Read every value below as a machine-learned estimate of what the stated method would give, not as a calculation or measurement. Some random noise has been added.

Here the relaxed work of separation for a film of Cu3Au(111) on tetragonal zirconia-structured zirconia(101) with Cl at a coverage of 0.60 ML at the interface (remark: this method failed a lab check: a work of adhesion's change between two substrates) is given by ML-predicted r2SCAN+rVV10 as 0.5 J/m^2.
The entry for silver(001) bonded to polar orthorhombic hafnia-structured hafnium oxide (210) with F impurities at 7.9e14 cm⁻² in between (remark: not checked against measurements) records the ML-predicted r2SCAN film-substrate work of separation (including relaxation, with the impurity remaining on the surface where it is more stable) as 1.3 J/m^2.
If you need the impurity-modified work of separation for magnesium fluoride (100) covered first with 3.6 atoms/nm² of O and then with silver(001) (remark: not checked against measurements), ML-predicted r2SCAN gives 0.41 J/m^2.
Q: What is the ML-predicted r2SCAN relaxed separation work for the interface between silver(111) and tantalum(V) nitride (011) containing H at an areal density of 6.2 nm^-2 (remark: not checked against measurements)? A: about 0.4 J/m^2.
